Surrogate-model predictions

crystal & space group & case & method & result \\
\hline
alpha-quartz SiO2 & P3221 & Li interstitial defect complexed with a F interstitial defect & ML-estimated HSE & Eb (energy cost of separating the pair) for F_i′ + Li_i′ → (F_i–Li_i)′′ -0.19 eV \\
rock-salt ZrN & - & vacancy-mediated Ag diffusion on the N sublattice & ML-predicted r²SCAN & migration barrier 3.67 eV \\
wurtzite GaN & P63mc & Mn interstitial defect complexed with a Ga interstitial & ML-estimated HSE & Eb (energy cost of separating the pair) for Ga_i^•• + Mn_i^• → (Ga_i–Mn_i)^••• 0.41 eV \\
zinc-blende ZnSe & - & Ti_i diffusion, charge state +3 & surrogate r²SCAN & migration barrier 1.32 eV \\